Surrogate-model predictions

crystal; theory; remark; electron barrier from the first layer into the second [eV]
interface of Hg0.375Zn0.3125Mg0.3125S0.4375Se0.3125Te0.25 with Al0.375Ga0.625As0.3125Sb0.6875, pseudomorphic on GaSb(001); ML-HSE06 + SOC; this method failed a lab check; 0.59
interface of In0.5625Al0.1875Ga0.25As with InxAl1−xP (x = 0.9375), pseudomorphic on GaP(001); ML-HSE06 + SOC; this method failed a lab check; 0.08
interface of In0.1875Ga0.8125As0.1875P0.8125 with AlxGa1−xAs (x = 0.1875), pseudomorphic on GaP(001); ML-HSE06 + SOC; this method failed a lab check; -0.03
interface of Si1−xGex (x = 0.75) with Si1−xSnx (x = 0.0625), pseudomorphic on Si(110); ML-HSE06 + SOC; this method failed a lab check; -0.19
interface of Al0.1875Ga0.8125As0.4375P0.5625 with Al0.25Ga0.75As0.625P0.375, pseudomorphic on GaAs(001); ML-HSE06 + SOC; this method failed a lab check; 0.08
interface of In0.3125Ga0.6875As0.25P0.75 with GaAs1−xSbx (x = 0.4375), pseudomorphic on InP(001); ML-HSE06 + SOC; this method failed a lab check; 0.01
interface of CdSe with In0.625Ga0.375As0.5625Sb0.4375, pseudomorphic on InP(110); ML-HSE06 + SOC; this method failed a lab check; 0.25
interface of Si1−xGex (x = 0.96875) with Si1−xGex (x = 0.15625), pseudomorphic on Ge(001); ML-HSE06 + SOC; this method failed a lab check; -0.67
interface of Si1−xGex (x = 0.90625) with Si1−xGex (x = 0.3125), pseudomorphic on Ge(001); ML-HSE06 + SOC; this method failed a lab check; -0.54
In0.5625Al0.4375As/GaAs0.5625Sb0.4375 on InP(001); ML-HSE06 + SOC; this method failed a lab check; 0.00
interface of InxAl1−xAs (x = 0.5) with In0.6875Ga0.3125As0.4375P0.5625, pseudomorphic on InAs0.9375P0.0625(110); ML-HSE06 + SOC; this method failed a lab check; -0.36
In0.625Ga0.375P/In0.875Al0.125P on GaAs(001); ML-HSE06 + SOC; this method failed a lab check; -0.01
interface of AlxGa1−xN (x = 0.5) with InxGa1−xN (x = 0.0625), pseudomorphic on GaN(0001); ML-HSE06 + SOC; this method failed a lab check; -0.76
interface of ZnSe with Si1−xGex (x = 0.03125), pseudomorphic on GaAs(001); ML-HSE06 + SOC; this method failed a lab check; -0.59
interface of AlxGa1−xN (x = 0.25) with Mg0.1875Cd0.0625Zn0.75O, pseudomorphic on In0.1875Ga0.8125N(0001); ML-HSE06 + SOC; this method failed a lab check; -0.49
interface of InxGa1−xP (x = 0.9375) with In0.125Al0.5Ga0.375As0.625P0.375, pseudomorphic on GaAs(001); ML-HSE06 + SOC; this method failed a lab check; 0.43
InAs0.1875P0.8125/Al0.5625Ga0.4375Sb on GaSb(001); ML-HSE06 + SOC; this method failed a lab check; 0.99
GaAs0.5Sb0.5/GaAs0.875P0.125 on InP(001); ML-HSE06 + SOC; this method failed a lab check; -0.19
interface of AlAs1−xPx (x = 0.125) with GaAs1−xPx (x = 0.5625), pseudomorphic on GaAs(001); ML-HSE06 + SOC; this method failed a lab check; 0.22
interface of InAs with AlAs1−xSbx (x = 0.5625), pseudomorphic on In0.8125Al0.1875As(001); ML-HSE06 + SOC; this method failed a lab check; 1.11
InAs0.4375P0.5625/InAs on In0.625Al0.375As(001); ML-HSE06 + SOC; this method failed a lab check; -0.27
interface of In0.4375Ga0.5625As0.25P0.75 with AlxGa1−xAs (x = 0.4375), pseudomorphic on In0.5Al0.5P(001); ML-HSE06 + SOC; this method failed a lab check; 0.31
interface of In0.4375Ga0.5625As0.1875P0.8125 with AlxGa1−xAs (x = 0.375), pseudomorphic on GaAs(001); ML-HSE06 + SOC; this method failed a lab check; 0.22
interface of ZnxCd1−xSe (x = 0.625) with GaAs1−xPx (x = 0.6875), pseudomorphic on InAs0.25Sb0.75(001); ML-HSE06 + SOC; this method failed a lab check; -0.21